crystal; space group; system; theory; remark; result
glassy Si–C–H (28 at.% Si, 63 at.% C and 9 at.% H, ρ = 2.504 g/cm³); -; -; ML-r2SCAN+rVV10; a learned potential made the glass; Young's modulus 219 GPa
β-Al1.25In0.25Ga0.5O3/β-In0.5Ga1.5O3 heterostructure, (010) orientation, at the in-plane lattice constant of β-Al0.5In0.25Ga1.25O3; -; -; an ML model of a dielectric-dependent hybrid with spin–orbit coupling; this method failed a lab check; hole barrier from the first layer into the second -0.18 eV
Co3NZn(100); No. 221; -; ML-RPBE; -; adsorption energy of CO by RPBE -1.77 eV
CaMgP2Zn(411); No. 10; -; ML-r²SCAN; -; ionization potential 4.07 eV
tetragonal GeO2(100) covered by orthorhombic TiSi(110); -; -; ML-r2SCAN+rVV10; this method failed a lab check; work of separation 2.14 J/m²
FeKS2; No. 15; neutral S vacancy, S-rich; ML-r2SCAN+rVV10; -; defect formation energy 2.57 eV
glassy Ti0.58Y0.22Al0.2OxNy (N/(N+O) = 0.17); -; -; ML-r2SCAN with HSE06's shift; "a learned potential made the glass; this method failed a lab check"; estimated Tauc gap 3.64 eV
Pm-3m YZn(110) on Fm-3m NaBr(100); -; -; ML-r2SCAN+rVV10 with HSE06 band edges; this method failed a lab check; electron barrier 0.88 eV
Fm-3m Ag(110) on R-3m KBiSe2(10-14); -; -; ML-r2SCAN+rVV10 with HSE06 band edges; this method failed a lab check; electron barrier -0.27 eV
Zn2InGa9; P6/mmm; Ga and Zn on each other's sites, charge: 0; ML-r²SCAN; -; energy to exchange two nearby atoms 0.08 eV
In0.25Al0.75Sb/Al0.875Ga0.125Sb on Al0.5625Ga0.4375Sb(001); -; -; ML-HSE06 with spin–orbit coupling; this method failed a lab check; hole barrier from the first layer into the second 0.14 eV
glassy Ti0.52Ge0.32Si0.16O2; -; -; ML-r²SCAN; a learned potential made the glass; static dielectric constant 12.1
HfN2Ti2; No. 12; neutral N vacancy, N-rich; ML-r²SCAN; -; defect formation energy 4.01 eV
monolayer Bi2Te3 on AuAl2(111); -; -; ML-r2SCAN+rVV10; -; unrelaxed work of separation 0.73 J/m²
AgNi2Zn; Fm-3m; (110) surface; ML-RPBE; -; adsorption energy of S by RPBE -1.70 eV
Mo; No. 229; dilute Zn impurity; ML-r²SCAN; -; heat of solution from its element 0.47 eV
Cd0.5Mg0.5Te/Zn0.1875Cd0.25Mg0.5625Te heterostructure, (001) orientation, at the in-plane lattice constant of CdTe; -; -; ML-HSE06 with spin–orbit coupling; this method failed a lab check; hole barrier from the first layer into the second 0.00 eV
K3PaPb2S6(11-2); No. 12; from the bulk band edges; ML-r2SCAN+rVV10; -; ionization potential 4.74 eV
Ca2YGaSe4; Cmmm; -; ML-r²SCAN; -; shear modulus 32.6 GPa
LaScAu4Zn2; R-3m; -; ML-r²SCAN; -; estimated band gap 0.00 eV
Li6PbZnF12; Cc; -; ML-r²SCAN; -; shear modulus 23.6 GPa
BaF4Rb; No. 85; temperature: 300 K; ML-r2SCAN+U; -; isotopically pure lattice thermal conductivity 1.58 W/(m K)
Sb3Si electrode on a-HfSiO4; -; -; ML-r²SCAN; a learned potential made the glass; unrelaxed work of separation 0.26 J/m²
MgLa2HfTe6; I41/amd; -; ML-r2SCAN+rVV10; -; shear modulus 20.6 GPa
tetragonal HgCdTe2(100) [zincblende (110)]/tetragonal AgInTe2(001) heterostructure; -; -; ML-r2SCAN+rVV10 with HSE06 band edges; -; valence offset (film less substrate) -0.06 eV
In; I4/mmm; dilute Sc solute; ML-r²SCAN; -; heat of solution from its element -0.90 eV
Cs4PbU3O12; Im-3m; -; ML-r2SCAN and HSE06; -; static permittivity 21.8
Ba6O35Sr4Ta10; No. 24; -; ML-r²SCAN; without LO-TO splitting; top optical phonon 894 cm⁻¹
Ba2N3Ta(001); No. 15; from the bulk band edges; ML-HSE; -; ionization potential 4.45 eV
R3m GeTe(11-20) on P-62m CaAgP(10-10); -; -; ML-r2SCAN+rVV10; this method failed a lab check; work of separation 1.25 J/m²
Cr3Cu5F32Ni; No. 143; -; ML-r2SCAN+U; -; shear modulus 23.7 GPa
R3m MoS2(0001) on Cmc21 SrBi2Ta2O9(100); -; -; ML-r2SCAN+rVV10 with HSE06 band edges; -; valence offset (film less substrate) 2.49 eV